Surrogate-model predictions for known or invented materials (not calculations):

When LaAgIn2 [No. 139] is calculated with ML-DFT-r2SCAN, the unscreened free-electron (Drude) plasma energy is 3.92 eV. When Mn5Bi3O [No. 193] is calculated with ML-DFT-r2SCAN, the stiffness coefficient c33 is 97 GPa. When Cu3CrO4 [No. 88] is calculated with ML-DFT-r2SCAN, the visible light transmittance of a 10 nm film is 66.1 %. We ran ML-DFT-r2SCAN on Lu2O2(O2) [No. 12] and found that its combined IR intensity of all vibrational modes is 2119 km/mol. We ran ML-DFT-r2SCAN on Ba2SrC6S6N6 [No. 148] and found that its effective longitudinal optical phonon frequency is 20.7 meV. When LaAuRuO4 [No. 26] is calculated with ML-r²SCAN+U, the conduction-band density-of-states effective mass is 4.6 m_e. When CaNiAs2O7(101) [No. 2] is calculated with ML-r²SCAN+U, the position of filled surface states above the valence band edge is 0.377 eV. We ran ML-DFT-r2SCAN on LaCu2SiTe4 [No. 2] and found that its conduction-band density-of-states effective mass is 0.82 m_e.